{"formula": "film of cubic KZnF3(100) on cubic SrF2(111)", "xc": "ML-r2SCAN+rVV10 with HSE06 band edges", "valence offset (film less substrate) [eV]": 1.5}
{"formula": "C2/m HgCdO2(11-1) on P4/nmm NdSF(001)", "xc": "ML-r2SCAN+rVV10 with HSE06 band edges", "remark": "4f levels left out", "valence offset (film less substrate) [eV]": -0.3}
{"formula": "film of cubic GaAs(110) on hexagonal LiO(11-20)", "xc": "ML-r2SCAN+rVV10 with HSE06 band edges", "valence offset (film less substrate) [eV]": 2.3}
{"formula": "film of tetragonal LaCuOS(101) on monoclinic LaTaO4(001)", "xc": "ML-r2SCAN+rVV10 with HSE06 band edges", "valence offset (film less substrate) [eV]": 2.7}
{"formula": "film of orthorhombic LaLuO3(001) on orthorhombic Ca2Ge(011)", "xc": "ML-r2SCAN+rVV10 with HSE06 band edges", "valence offset (film less substrate) [eV]": -4.0}
{"formula": "film of rhombohedral CdCN2(01-12) on monoclinic Te2O5(001)", "xc": "ML-r2SCAN+rVV10 with HSE06 band edges", "valence offset (film less substrate) [eV]": 2.2}
{"formula": "film of cubic NdPdBi(100) on rhombohedral KLaS2(0001)", "xc": "ML-r2SCAN+rVV10 with HSE06 band edges", "remark": "4f levels left out", "valence offset (film less substrate) [eV]": 2.2}
{"formula": "film of orthorhombic GeS(001) on cubic InAs(110)", "xc": "ML-r2SCAN+rVV10 with HSE06 band edges", "valence offset (film less substrate) [eV]": 0.0}
{"formula": "film of orthorhombic Cs2S3(010) on monoclinic BiScO3(010)", "xc": "ML-r2SCAN+rVV10 with HSE06 band edges", "valence offset (film less substrate) [eV]": 1.4}
{"formula": "film of tetragonal Na2HgO2(001) on orthorhombic Ca2SnO4(101)", "xc": "ML-r2SCAN+rVV10 with HSE06 band edges", "valence offset (film less substrate) [eV]": 0.7}
{"formula": "film of cubic ZnS(110) on trigonal SiO2(01-11)", "xc": "ML-r2SCAN+rVV10 with HSE06 band edges", "valence offset (film less substrate) [eV]": 2.3}
{"formula": "Fd-3m Si(110) on Pm-3m SrTiO3(110)", "xc": "ML-r2SCAN+rVV10 with HSE06 band edges", "valence offset (film less substrate) [eV]": 3.0}
{"formula": "P63/mmc MoS2(0001) on P21/c As2S3(010)", "xc": "ML-r2SCAN+rVV10 with HSE06 band edges", "valence offset (film less substrate) [eV]": 0.6}
{"formula": "film of cubic BaTe(100) on tetragonal ZnSb2O6(100)", "xc": "ML-r2SCAN+rVV10 with HSE06 band edges", "valence offset (film less substrate) [eV]": 2.6}
{"formula": "film of cubic SrO(100) on cubic CoSb3(110)", "xc": "ML-r2SCAN+rVV10 with HSE06 band edges", "valence offset (film less substrate) [eV]": -2.4}
{"formula": "film of hexagonal WS2(0001) on orthorhombic YScO3(110)", "xc": "ML-r2SCAN+rVV10 with HSE06 band edges", "valence offset (film less substrate) [eV]": 0.7}
{"formula": "film of cubic ZnTe(110) on trigonal GaAsO4(01-12)", "xc": "ML-r2SCAN+rVV10 with HSE06 band edges", "valence offset (film less substrate) [eV]": 3.6}
{"formula": "film of cubic SrS(100) on orthorhombic Rb2S3(110)", "xc": "ML-r2SCAN+rVV10 with HSE06 band edges", "valence offset (film less substrate) [eV]": -0.6}
{"formula": "film of monoclinic InNbO4(010) on cubic Mg2Si(110), lattice match 2", "xc": "ML-r2SCAN+rVV10 with HSE06 band edges", "valence offset (film less substrate) [eV]": -3.7}
{"formula": "R3m BaTiO3(11-20) on I4/mmm Ba2ZrS4(001)", "xc": "ML-r2SCAN+rVV10 with HSE06 band edges", "valence offset (film less substrate) [eV]": -1.8}
{"formula": "film of tetragonal AlInP2(100) [zincblende (110)] on cubic K2Se(110)", "xc": "ML-r2SCAN+rVV10 with HSE06 band edges", "valence offset (film less substrate) [eV]": 1.1}
{"formula": "film of rhombohedral RbHoS2(10-14) on cubic ZnSe(110)", "xc": "ML-r2SCAN+rVV10 with HSE06 band edges", "remark": "4f levels left out", "valence offset (film less substrate) [eV]": -0.3}
{"formula": "Fdd2 PtF4(010) on Pnma ScAlO3(001)", "xc": "ML-r2SCAN+rVV10 with HSE06 band edges", "valence offset (film less substrate) [eV]": -0.1}
{"formula": "film of cubic La2Zr2O7(110) on tetragonal CuGaS2(101)", "xc": "ML-r2SCAN+rVV10 with HSE06 band edges", "valence offset (film less substrate) [eV]": -2.1}
{"formula": "film of trigonal MgI2(01-11) on HfO2(010) [Pbca]", "xc": "ML-r2SCAN+rVV10 with HSE06 band edges", "valence offset (film less substrate) [eV]": 2.5}
{"formula": "film of trigonal MgI2(0001) on trigonal La2O3(0001)", "xc": "ML-r2SCAN+rVV10 with HSE06 band edges", "valence offset (film less substrate) [eV]": -0.6}
{"formula": "Fm-3m NaI(100) on Im-3 IrAs3(110)", "xc": "ML-r2SCAN+rVV10 with HSE06 band edges", "valence offset (film less substrate) [eV]": -2.8}
{"formula": "film of tetragonal SrWO4(101) on cubic BAs(110)", "xc": "ML-r2SCAN+rVV10 with HSE06 band edges", "valence offset (film less substrate) [eV]": -2.6}
{"formula": "film of cubic KCl(100) on tetragonal CuInSe2(110)", "xc": "ML-r2SCAN+rVV10 with HSE06 band edges", "valence offset (film less substrate) [eV]": -3.0}
{"formula": "film of rhombohedral Al2O3(01-12) on tetragonal CdZnTe2(100) [zincblende (110)], lattice match 3", "xc": "ML-r2SCAN+rVV10 with HSE06 band edges", "valence offset (film less substrate) [eV]": -3.2}
{"formula": "film of tetragonal BaTiO3(110) on monoclinic As2Te3(201)", "xc": "ML-r2SCAN+rVV10 with HSE06 band edges", "valence offset (film less substrate) [eV]": -2.0}
{"formula": "film of rhombohedral KSmS2(10-14) on InSe(0001) [P63/mmc]", "xc": "ML-r2SCAN+rVV10 with HSE06 band edges", "remark": "4f levels left out", "valence offset (film less substrate) [eV]": 0.2}